Gd21Y7Lu3InO48 in I212121 was studied in ML-r2SCAN shifted to the HSE06 gap, where its direct optical absorption onset E_onset at 1 μm⁻¹ equals 5.26 eV.
Within ML-r2SCAN+U+rVV10 shifted to the HSE06 gap, Fr2NaCeI6 in No. 11 is found to have a direct optical absorption onset E_onset at 1 μm⁻¹ of 4.98 eV.
Within ML-r2SCAN+rVV10 shifted to the HSE06 gap, Sc2SN3 in No. 12 is found to have a direct optical absorption onset E_onset at 1 μm⁻¹ of 1.89 eV.
Within ML-r2SCAN+U shifted to the HSE06 gap, K3ZrNi4Br6F9 in No. 164 is found to have a direct optical absorption onset E_onset at 1 μm⁻¹ of 4.33 eV.
NiV3O8 in R-3m was studied in ML-r2SCAN+U+rVV10 shifted to the HSE06 gap, where its direct optical absorption onset E_onset at 1 μm⁻¹ equals 2.08 eV.
Within ML-r2SCAN shifted to the HSE06 gap, SiSnB11P in No. 1 is found to have a direct optical absorption onset E_onset at 1 μm⁻¹ of 2.89 eV.
Within ML-r2SCAN shifted to the HSE06 gap, RbB3As2H12 in No. 14 is found to have a direct optical absorption onset E_onset at 1 μm⁻¹ of 6.28 eV.
KSnS3 in P-1 was studied in ML-r2SCAN+rVV10 shifted to the HSE06 gap, where its direct optical absorption onset E_onset at 1 μm⁻¹ equals 2.74 eV.
Within ML-r2SCAN shifted to the HSE06 gap, hollandite-type KAlTi3O8 in No. 8 is found to have a direct optical absorption onset E_onset at 1 μm⁻¹ of 4.53 eV.
Within ML-r2SCAN+rVV10 shifted to the HSE06 gap, Tl5HBr4 in I4/mmm is found to have a direct optical absorption onset E_onset at 1 μm⁻¹ of 2.57 eV.
C13H16Ta4O4S in No. 2 was studied in ML-r2SCAN+rVV10 shifted to the HSE06 gap, where its direct optical absorption onset E_onset at 1 μm⁻¹ equals 3.01 eV.
GaSnSbO6 in P-31c was studied in ML-r2SCAN shifted to the HSE06 gap, where its direct optical absorption onset E_onset at 1 μm⁻¹ equals 3.40 eV.
C6H13O3PSe in No. 9 was studied in ML-r2SCAN+rVV10 shifted to the HSE06 gap, where its direct optical absorption onset E_onset at 1 μm⁻¹ equals 5.75 eV.
LiFrTl2Br8 in No. 82 was studied in ML-r2SCAN+rVV10 shifted to the HSE06 gap, where its direct optical absorption onset E_onset at 1 μm⁻¹ equals 2.74 eV.
Within ML-r2SCAN+U+rVV10 shifted to the HSE06 gap, V3SeCl3Br4 in No. 1 is found to have a direct optical absorption onset E_onset at 1 μm⁻¹ of 2.10 eV.
CoPbOS in P21/m was studied in ML-r2SCAN+rVV10 shifted to the HSE06 gap, where its direct optical absorption onset E_onset at 1 μm⁻¹ equals 1.91 eV.